Surrogate-model predictions

- Fm-3m Co(111) on Fm-3m DyH2(111): estimated r²SCAN+rVV10 separation work 2.41 J m⁻²
- P63/mmc Ta2GaC (0001)/Pm-3m YZn (110) interface: estimated r²SCAN+rVV10 separation work 3.48 J m⁻²
- Ibam V6Si5 (011)/I4/mcm Ta2Si (211) interface: estimated r²SCAN+rVV10 separation work 4.05 J m⁻²
- P63/mmc Ti2GaC (0001)/R-3c LaAlO3 (11-20) interface: estimated r²SCAN+rVV10 (remark: this method failed a lab check: work of separation) separation work 2.51 J m⁻²